Machine-learning estimates, not calculations

{"compound": "CdBr2(0001) with a Sc3InN(111) overlayer", "method": "surrogate r²SCAN+rVV10", "remark": "this method failed a lab check: work of separation", "work of interfacial separation [J/m2]": 1.58}
{"compound": "Zr(0001) on V2C(111) (ζ-Fe2N structure)", "method": "surrogate r²SCAN+rVV10", "remark": "this method has passed no lab check, and failed one on pairs that react", "work of separation (WoS) [J/m2]": 4.16}
{"compound": "CuAu(101) with an YCu5(0001) overlayer", "method": "surrogate r²SCAN+rVV10", "work of interfacial separation [J/m2]": 3.09}
{"compound": "Pm-3m NbRh3(111) on R-3m Bi(0001)", "method": "surrogate r²SCAN+rVV10", "work of interfacial separation [J/m2]": 1.69}
{"compound": "R-3m LiPb(01-12) on Pnma HfSi(210)", "method": "surrogate r²SCAN+rVV10", "work of interfacial separation [J/m2]": 1.4}
{"compound": "CuInSe2(101) with a MgH2(100) overlayer", "method": "surrogate r²SCAN+rVV10", "work of interfacial separation [J/m2]": 0.65}
{"compound": "PtTe2(0001) with a Zr5Te6(10-10) overlayer", "method": "surrogate r²SCAN+rVV10", "work of interfacial separation [J/m2]": 0.41}
{"compound": "HoTe(100) with a Co2B(101) overlayer", "method": "surrogate r²SCAN+rVV10", "work of interfacial separation [J/m2]": 2.29}
{"compound": "Fm-3m CoSi2(110) on P6/mmm TaB2(10-12)", "method": "surrogate r²SCAN+rVV10", "work of interfacial separation [J/m2]": 3.55}
{"compound": "PtGeSe(010) with a cubic NbN(100) overlayer", "method": "surrogate r²SCAN+rVV10", "remark": "this method failed a lab check: work of separation", "work of interfacial separation [J/m2]": 1.64}
{"compound": "cubic LaAlO3(110) with a Pd3Te2(010) overlayer", "method": "surrogate r²SCAN+rVV10", "remark": "this method failed a lab check: work of separation", "work of interfacial separation [J/m2]": 0.82}
{"compound": "Te2SO7(010) with a LaSb(100) overlayer", "method": "surrogate r²SCAN+rVV10", "remark": "this method failed a lab check: work of separation", "work of interfacial separation [J/m2]": 0.41}
{"compound": "Ce(111) on V-ended V3Si(111) (A15 structure)", "method": "surrogate r²SCAN+rVV10", "remark": "this method has passed no lab check, and failed one on pairs that react", "work of separation (WoS) [J/m2]": 3.19}
{"compound": "P-43n Ag3PO4(110) on Pa-3 PtAs2(110)", "method": "surrogate r²SCAN+rVV10", "work of interfacial separation [J/m2]": 1.45}
{"compound": "tetragonal BaTiO3(110) with a Nb3Se4(10-10) overlayer", "method": "surrogate r²SCAN+rVV10", "remark": "this method failed a lab check: work of separation", "work of interfacial separation [J/m2]": 1.26}
{"compound": "P6422 TaSi2(10-10) on P63/mmc Ta4AlC3(0001)", "method": "surrogate r²SCAN+rVV10", "work of interfacial separation [J/m2]": 4.08}
{"compound": "MgI2(0001) with a HfH2(101) overlayer", "method": "surrogate r²SCAN+rVV10", "remark": "this method failed a lab check: work of separation", "work of interfacial separation [J/m2]": 0.21}
{"compound": "ScS(100) with a TiTc(111) overlayer", "method": "surrogate r²SCAN+rVV10", "work of interfacial separation [J/m2]": 2.64}
{"compound": "SrCN2(01-12) with a HfMo2(110) overlayer", "method": "surrogate r²SCAN+rVV10", "remark": "this method failed a lab check: work of separation", "work of interfacial separation [J/m2]": 1.44}
{"compound": "SrMg2N2(0001) with a BaNbO3(111) overlayer", "method": "surrogate r²SCAN+rVV10", "remark": "this method failed a lab check: work of separation", "work of interfacial separation [J/m2]": 1.83}
{"compound": "KPrO2(10-14) with a CaMoO4(001) overlayer", "method": "surrogate r²SCAN+rVV10", "work of interfacial separation [J/m2]": 0.85}
{"compound": "BaF2(110) with a tetragonal ZrO2(100) overlayer", "method": "surrogate r²SCAN+rVV10", "work of interfacial separation [J/m2]": 0.98}
{"compound": "Pr2O2S(0001) with a SrO(100) overlayer", "method": "surrogate r²SCAN+rVV10", "work of interfacial separation [J/m2]": 0.7}
{"compound": "Nb(111) with an In(001) overlayer", "method": "surrogate r²SCAN+rVV10", "work of interfacial separation [J/m2]": 2.88}